This document contains no calculations or measurements, only machine-learned estimates of what each named method would give. Some random noise has been added.

In estimated r2SCAN+rVV10, the work of separation (relaxed, with the impurity staying on whichever surface gives the lower energy) associated with a layer of CuPd(110) on a substrate of rutile-type MgF2(101) with F at a dose of 6.9e14 cm^-2 sandwiched between them (remark: this method failed a lab check: a work of adhesion's change between two substrates) is about 1.2 J/m2.
With the estimated r2SCAN functional, the relaxed separation work (lower of the values for leaving the impurity on the film or on the substrate) for Pd(111) deposited over 13.9 atoms of F per square nanometre on wolframite-type ZnWO4(010) (remark: not checked against measurements) works out to about 0.05 J/m².
For Pb-ended tetragonal perovskite-type PbTiO3(100) covered first with an amount of F equivalent to 1/2 ML and then with Cr(110) (remark: this method failed a lab check: a work of adhesion's change between two substrates), estimated r2SCAN+rVV10 gives the work of separation (relaxed separated slabs minus the joined interface, per unit area, with the impurity on its preferred side) as 1.06 J/m².
[estimated r2SCAN+rVV10] The separation energy per unit area (after relaxation, impurity kept on the side that minimizes the energy) for an overlayer of Ga(010) on MgF2(100) (rutile structure) with 8.9 atoms of B per square nanometre at the buried interface (remark: this method failed a lab check: a work of adhesion's change between two substrates) is about 0.34 J/m2.
Estimated r2SCAN predicts the film-substrate work of separation (including relaxation, with the impurity remaining on the surface where it is more stable) for Cr(110) bonded to rock salt-type VC(110) with 9.6 atoms/nm² of N in between (remark: not checked against measurements) to be about 3.5 J/m2.
For a system consisting of an interface holding 2.7e14 atoms/cm² of H between Al(111) and C49-type HfSi2(101) (remark: this method has passed no lab check, and failed one on pairs that react), the estimated r2SCAN+rVV10 interfacial work of separation is 1.89 J/m².
Based on estimated r2SCAN+rVV10, the work of separation for the Ni(001)/CaF2(111) (fluorite structure) interface with P at a coverage of 0.33 ML (remark: this method failed a lab check: a work of adhesion's change between two substrates) is estimated at about 0.40 J/m².
The estimated r2SCAN result for the work of separation (relaxed, with the impurity staying on whichever surface gives the lower energy) of Pb(111)/Zr-ended Zr2SnC(0001) (211 MAX structure) with 1.29 ML of Cl between film and substrate (remark: not checked against measurements) is 0.6 J/m².
Property: work of separation (relaxed, with the impurity staying on whichever surface gives the lower energy); system: CuZn(110) on fluorite-type CoSi2(111) with 2.0 atoms/nm² of O between them (remark: this method has passed no lab check, and failed one on pairs that react); estimated r2SCAN+rVV10 value: 2.3 J/m².
The estimated r2SCAN+rVV10 data give the relaxed separation work (lower of the values for leaving the impurity on the film or on the substrate) for In(101) on aluminium diboride-type MgB2(10-11) with F impurities at 1.0e15 cm⁻² where the two meet (remark: this method has passed no lab check, and failed one on pairs that react) as about 0.62 J/m2.
